# Machine-learning estimates (not first-principles results)

Q: What does ML-r²SCAN give for AlBeCs7Sb4 [P1]?
A: The ion-clamped dielectric constant (r²SCAN) is 5.5.

Task: estimate the ML-HSE06 result for MnBaS2 [P2_1/c].
Answer: electronic contribution to the dielectric constant 5.0

Task: estimate the ML-HSE06 result for FeCsO2 [P2_13].
Answer: electronic contribution to the dielectric constant 3.5

Task: estimate the ML-HSE06 result for Ag4VK2SbSe8 [I-42m].
Answer: electronic contribution to the dielectric constant 6.6

Task: estimate the ML-r²SCAN result for CsRhS2 [R-3m].
Answer: ion-clamped dielectric constant (r²SCAN) 9

Task: estimate the ML-HSE06 result for CdMgSr2B4O10 [Cm].
Answer: electronic contribution to the dielectric constant 2.8

Q: What does ML-r²SCAN give for Nb2TaPoIBr3Cl3 [Cm]?
A: The ion-clamped dielectric constant (r²SCAN) is 6.5.

Q: What does ML-HSE06 give for SnVO(AsO4) [P-1]?
A: The electronic contribution to the dielectric constant is 4.7.

Q: What does ML-r²SCAN give for Sn2SrTe3 [Immm]?
A: The ion-clamped dielectric constant (r²SCAN) is 19.

Task: estimate the ML-r²SCAN result for NbNa2PN4 [I-4].
Answer: ion-clamped dielectric constant (r²SCAN) 4.9

Q: What does ML-r²SCAN give for ZrCuNaSe3 [Pnma]?
A: The ion-clamped dielectric constant (r²SCAN) is 9.

Task: estimate the ML-r²SCAN result for NbBaF7 [P2_1/m].
Answer: electronic contribution to the dielectric constant 2.5

Task: estimate the ML-HSE06 result for Y6Ca3Si2Ge4S24 [P321].
Answer: electronic contribution to the dielectric constant 5.6

Task: estimate the ML-HSEsol result for Cd2ZnGaGe2As5Se [P1].
Answer: electronic contribution to the dielectric constant 11

Task: estimate the ML-r²SCAN result for Rb3Hf(NO3)F6 [P63/mmc].
Answer: ion-clamped dielectric constant (r²SCAN) 2.2

Q: What does ML-r2SCAN and PBEsol+U give for Ag4MnSb2Se6 [P21/c]?
A: The electronic contribution to the dielectric constant is 14.